Neural-network predictions for materials that may not exist (not calculations).

Pt9Au8Hf8 in F-43m
functional: ML-r2SCAN
formation enthalpy: -0.9 eV atom⁻¹

(Ho,Lu)O$_{x}$-inserted amorphous SiO$_{2}$/HfO$_{2}$ (inserted cations: 75% Ho, 25% Lu)
functional: ML-r2SCAN
remark: a learned potential made the glass; this method failed a lab check; the HfO2 is largely crystalline
change in threshold voltage: -0.31 V

BaMg$_{2}$Sb$_{2}$(0001) [P$\bar{3}$m1] covered by VN(100) [Fm$\bar{3}$m]
functional: ML-r²SCAN+rVV10 with HSE06 band edges
remark: this method failed a lab check
Schottky barrier to the conduction band: 0.6 eV

tetragonal MnIr$_{3}$Al$_{2}$ in P4/mmm, neutral iridium vacancy defect, Ir-rich limit
functional: ML-r2SCAN
formation enthalpy: 1.5 eV

non-crystalline 55WO$_{3}$-32ZnO-13MgO (mol%)
functional: ML-r²SCAN+rVV10
remark: a learned potential made the glass
Young's modulus (Y): 51 GPa

BaSnO$_{3}$/BaGeO$_{3}$ interface on a (001) KTaO$_{3}$ substrate
functional: an ML model of a dielectric-dependent hybrid with spin–orbit coupling
remark: this method failed a lab check
band offset VBM(BaSnO$_{3}$) − VBM(BaGeO$_{3}$): -0.7 eV

trigonal Sc$_{2}$Ag$_{15}$As$_{4}$Se$_{19}$ in P$\bar{3}$m1
functional: ML-HSE06
estimated E$_{g}$: 0.0 eV

tetragonal FePd$_{4}$Cu$_{3}$(1 0 1) slab in P4/mmm
functional: ML-PBEsol
vacuum work function: 4.7 eV

film of KF(100) [Fm$\bar{3}$m] on CaSnF$_{6}$(11$\bar{2}$0) [R$\bar{3}$], coincidence cell 2
functional: ML-r²SCAN+rVV10
remark: this method failed a lab check
W$_{sep}$: 0.4 J/m²

triclinic Y$_{24}$Al$_{7}$RhO$_{48}$ in P1
functional: ML-r2SCAN
effective mass of a hole (m*$_{h}$): 24 m₀

orthorhombic magnesium silver antimonide (MgAgSb) in Pnma
functional: ML-r2SCAN
formation enthalpy: -0.2 eV atom⁻¹

monoclinic ZnCdAg$_{4}$Sn$_{2}$Se$_{8}$ in C2/c
functional: ML-r²SCAN+rVV10
bulk modulus: 52 GPa

CuZn(110) on SnO2(101) (rutile structure)
functional: ML-r²SCAN+rVV10
remark: this method failed a lab check
W$_{sep}$: 1.7 J/m²

AgCo2PS4 in Pmn21
functional: ML-r2SCAN
average linear thermal expansion coefficient at 300 K: 10 ppm/K

film of BaMg$_{2}$As$_{2}$(0001) [P$\bar{3}$m1] on HfGeTe$_{4}$(010) [Cmc2$_{1}$]
functional: ML-r²SCAN+rVV10
remark: this method failed a lab check
W$_{sep}$: 0.4 J/m²

tetragonal Ti$_{4}$Zn$_{3}$Ga in P4/mmm
functional: ML-r2SCAN
bulk modulus: 119 GPa

(Gd,Yb)O$_{x}$-inserted amorphous SiO$_{2}$/HfO$_{2}$ (inserted cations: 50% Gd, 50% Yb)
functional: ML-r2SCAN
remark: a learned potential made the glass; this method failed a lab check; the HfO2 is largely crystalline
change in threshold voltage: -0.37 V

triclinic Ni$_{3}$PtRh in P$\bar{1}$
functional: ML-r2SCAN
Drude plasma frequency: 4.7 eV

monoclinic Cs$_{3}$DyS$_{9}$ in C2/m, T = 300 K
functional: ML-r2SCAN
lattice thermal conductivity without isotope scattering: 0.7 W/m-K

orthorhombic BaHgGeS$_{4}$(1 1 0) slab in Ama2
functional: ML-r²SCAN+rVV10
ionization potential (IP): 6.2 eV

hexagonal ZrScSi$_{4}$(0001) slab in P$\bar{6}$m2
functional: ML-PBEsol
vacuum work function: 4.7 eV

monoclinic Ca$_{2}$YHfIr$_{4}$ in P2/m
functional: ML-r²SCAN+rVV10
bulk modulus: 135 GPa

amorphous Al51La43Y6 oxide
functional: ML-r²SCAN+rVV10
remark: a learned potential made the glass
formation energy: -3.5 eV atom⁻¹

Dy2Ge3Si2 in C2/m
functional: ML-r2SCAN
intrinsic resistivity at 300 K: 31 μΩ cm